Approximate values from a learned model (not first-principles results):

formula & space group & theory & Drude plasma frequency [eV] \\
\hline
orthorhombic Cu1 Ga1 Pt2 & Pmmn, orthorhombic & ML-r²SCAN & 6.48 \\
cubic Co1 Pd2 Pt1 Y2 & P$\bar{4}$3m, cubic & ML-r²SCAN & 2.95 \\
tetragonal Ir1 Rh4 Zn5 & P4/mmm, tetragonal & ML-r²SCAN & 6.66 \\
ZnAl4Zr2 & I4/mmm & ML-r²SCAN & 4.01 \\
tetragonal B2 Rh5 Sc3 & P4/mbm, tetragonal & ML-r²SCAN & 3.34 \\
rhombohedral Mo18 Rb3 Se21 Sn5 Te6 & R$\bar{3}$m, rhombohedral & ML-r²SCAN & 0.78 \\
rhombohedral In3 P2 & R$\bar{3}$m, rhombohedral & ML-r²SCAN & 4.45 \\
tetragonal Co3 Ga16 Sm4 & P4/mmm, tetragonal & ML-r²SCAN & 2.66 \\
cubic Ba1 Ge1 Pd1 & P2$_1$3, cubic & ML-r²SCAN & 2.14 \\
monoclinic Ag2 Ba7 Sr2 & Cm, monoclinic & ML-r²SCAN & 1.15 \\
orthorhombic Gd3 La6 Ni2 Pt6 Sn1 & Pnma, orthorhombic & ML-r²SCAN & 2.06 \\
Sr2NbGa16Rh & P4/mmm & ML-r²SCAN & 4.09 \\
orthorhombic C1 Se2 Y3 & Cmm2, orthorhombic & ML-r²SCAN & 3.16 \\
rhombohedral Cr8 Cu3 Ni1 S16 & R3m, rhombohedral & ML-r²SCAN & 1.32 \\
orthorhombic Ga1 Ni1 Sn1 & Cmce, orthorhombic & ML-r²SCAN & 5.34 \\
tetragonal Cu1 Fe2 Ru5 Sn2 & P4/mbm, tetragonal & ML-r²SCAN & 2.87 \\